Values estimated by a neural network for real and hypothetical materials (not simulated directly).

* SnZrMnO6 (space group P4/mmm, tetragonal): ML-r2SCAN+U and HSE06 optical permittivity ε_opt 5.40
* Al3CoO6 (space group P-1, triclinic): ML-r2SCAN meta-GGA r2SCAN electronic dielectric constant 4.16
* PtCuTeO6 (space group C2/c, monoclinic): ML-HSE06 hybrid DFT optical permittivity ε_opt 5.07
* LaAlO3 (space group P-1): ML-HSE06 hybrid DFT optical permittivity ε_opt 3.29
* stannite InZn2CuSe4: ML-r2SCAN meta-GGA optical permittivity ε_opt 8.1
* SrP2O6 (space group P212121): ML-r2SCAN meta-GGA optical permittivity ε_opt 2.53
* K6(PO4)2·H2O (space group C2/c, monoclinic): ML-r2SCAN meta-GGA optical permittivity ε_opt 2.32
* PuYLi2O6 (space group R-3, rhombohedral): ML-r2SCAN meta-GGA r2SCAN electronic dielectric constant 4.81
* HfSn3O8 (space group P2/c): ML-r2SCAN meta-GGA optical permittivity ε_opt 4.16
* CrAg3O4I (space group P-43m, cubic): ML-r2SCAN meta-GGA optical permittivity ε_opt 5.74
* Ga4CaO7 (space group C2/c, monoclinic): ML-r2SCAN meta-GGA r2SCAN electronic dielectric constant 3.15
* FeNaB2O5 (space group P-1, triclinic): ML-HSE06 hybrid DFT optical permittivity ε_opt 3.17